Ag4Ta7SbF48 in P1, (001) facet by ML-r²SCAN+D4 => surface energy 0.12 J/m2
Ir3MnHf4 in I4/mmm, neutral missing Mn atom, in the manganese-rich limit by ML-DFT-r2SCAN => formation energy 0.37 eV
ScSiAsO6 in P312 by ML-DFT-r2SCAN => electronic permittivity by r2SCAN 3.89
ZnxCd1−xSe (x = 0.1875)/Cd0.5625Mg0.4375S0.5Se0.5 heterojunction on a (110) InAs substrate by ML-HSE06 with spin–orbit coupling (remark: this method failed a lab check) => hole barrier from the first layer into the second 0.46 eV
Ga10Nd5Te3Se12 in C2/m by ML-r²SCAN+rVV10 => formation energy -1.15 eV/atom
a-SiO2/a-HfO2 heterostructure with a ternary oxide interlayer of 75 cation% Ta and 25 cation% Pb by ML-DFT-r2SCAN (remark: a learned potential made the glass; this method failed a lab check; the HfO2 is largely crystalline) => threshold shift -0.377 V
NaInSb4 in C2 by ML-DFT-r2SCAN => electronic permittivity 13.9
C4H7GaO8 in Ibam by ML-r²SCAN+rVV10 => electron effective mass 5.9 m_e